ML-r2SCAN+rVV10 predicts that an orthorhombic platinum digermanide (010)/rhombohedral NaInSe₂(011̄2) stack (remark: this method failed a lab check) has an ideal work of separation (W_sep) of 0.82 J/m^2.
ML-r2SCAN+rVV10 predicts that amorphous Te62Ti21Ge17 oxide (remark: a learned potential made the glass) has a gravimetric density of 5.03 g/cm³.
ML-r²SCAN predicts that amorphous 76.6SiO₂·16.8Y₂O₃·3Ta₂O₅·3.6TiO₂ (remark: a learned potential made the glass) has a ΔE_f of -3.16 eV per atom.
ML-r2SCAN+rVV10 gives SrAu₂S₂ (I4₁/amd) a formation energy per atom of -1.00 eV per atom.
ML-r²SCAN predicts that the Sc₄S₃ (110) surface (Cmmm) has an E_surf of 1.19 J/m^2.
ML-HSE06 predicts that the Sr₃Zn₃N₅ (001) surface (P1̄) (from the bulk band edges) has an E_vac − E_VBM of 2.76 eV.
ML-r2SCAN+rVV10 with HSE06 band edges predicts that cubic hafnium carbide (100) on top of pyrite-type ruthenium ditelluride (100) (remark: this method failed a lab check) has a barrier height Φ_Bn of -0.35 eV.
ML-r²SCAN predicts that the ZnGaGeP₃ (110) surface (I4̄2d) has an E_vac − E_VBM of 5.55 eV.